Surrogate-model predictions

orthorhombic ScSi(001) with an orthorhombic Ag3Sn(001) overlayer was studied in surrogate r2SCAN+rVV10, where its work per unit area to separate the interface into two free surfaces equals 1.66 J/m2.
Within surrogate r2SCAN+rVV10, the interface between Os(0001) and Li2O(110) (antifluorite type) (remark: this method failed a lab check: a work of adhesion's change between two substrates) is found to have a reversible work per unit area to separate the interface into two free surfaces of 1.39 J/m2.